# Properties predicted by machine learning for materials that may not exist

Within ML-r²SCAN, a-Si₀.₄₉Sr₀.₃₆Ti₀.₁₅OxNy (N/(N+O) = 0.2) (remark: a learned potential made the glass) is found to have a predicted gap with tail states of 2.61 eV.
Within ML-r²SCAN+D3, amorphous Si27Ga9S52Se12 (remark: a learned potential made the glass) is found to have a predicted gap without tail states of 2.55 eV.
Within ML-r²SCAN, a-Y₀.₅₅Si₀.₃₉Zr₀.₀₆OxNy (N/(N+O) = 0.3) (remark: a learned potential made the glass) is found to have a predicted gap with tail states of 3.27 eV.
amorphous Sb49Se51 was studied in ML-r²SCAN+D3 (remark: a learned potential made the glass), where its predicted gap without tail states equals 1.27 eV.
a-As₃S₂₁Se₅₁Si₂₅ was studied in ML-r²SCAN+D3 (remark: a learned potential made the glass), where its predicted gap without tail states equals 2.31 eV.
Within ML-HSE, a-Al₀.₇₇Si₀.₂₃OxNy (N/(N+O) = 0.14) (remark: a learned potential made the glass) is found to have a predicted gap with tail states of 4.51 eV.
Within ML-HSE, a-AlOxNy (N/(N+O) = 0.27) (remark: a learned potential made the glass) is found to have a predicted gap with tail states of 3.95 eV.
a-Si₀.₆₆La₀.₂₉Sr₀.₀₅OxNy (N/(N+O) = 0.1) was studied in ML-HSE (remark: a learned potential made the glass), where its predicted gap with tail states equals 4.94 eV.
Within ML-r²SCAN, a-Al₀.₄₆Ge₀.₃₆Sc₀.₁₈O₁.₆₈ (remark: a learned potential made the glass) is found to have a predicted gap with tail states of 3.86 eV.
Within ML-r²SCAN+D3, a-Ga₆Ge₃₃Se₅₇Si₄ (remark: a learned potential made the glass) is found to have a predicted gap without tail states of 1.71 eV.
a-Si₀.₄₇Sr₀.₂₇La₀.₂₆O₁.₆ was studied in ML-r²SCAN (remark: a learned potential made the glass), where its predicted gap with tail states equals 4.40 eV.
a-Si₀.₇₅Mg₀.₂₅O₁.₇₅ was studied in ML-HSE (remark: a learned potential made the glass), where its predicted gap with tail states equals 5.60 eV.
Within ML-r²SCAN+D3, a-As₅₂Ge₄₈ (remark: a learned potential made the glass) is found to have a predicted gap without tail states of 1.32 eV.
amorphous As50S26Se24 was studied in ML-HSE (remark: a learned potential made the glass), where its predicted gap without tail states equals 2.28 eV.
Within ML-r²SCAN, a-Sr₀.₃₉Si₀.₃₂La₀.₂₉O₁.₄₆₅ (remark: a learned potential made the glass) is found to have a predicted gap with tail states of 4.09 eV.
amorphous Si63Mg37 oxide was studied in ML-r²SCAN (remark: a learned potential made the glass), where its predicted gap with tail states equals 4.35 eV.